# Values estimated by a neural network for materials that may not exist (not simulated directly)

According to ML-r2SCAN and r2SCAN+rVV10, Cs$_2$Hf$_2$S$_6$ (space group Immm) has a static dielectric constant of 10.4. At the ML-r²SCAN level, the Gd$_5$Si$_3$/α-Ga$_2$O$_3$ (0001) interface shows an interface energy of -4.75 J/m². At the ML-r2SCAN+rVV10 level, the Nb (110)–Al-terminated Ta$_2$AlC (0001) interface (remark: this method failed a lab check) shows a work of separation of 4.14 J/m². At the ML-HSE level, substitutional O on the N site in N$_2$SnZn (space group I$\bar{4}$2d) (remark: further charges may be stable) shows a transition level above valence band (+1/0) of 1.13 eV.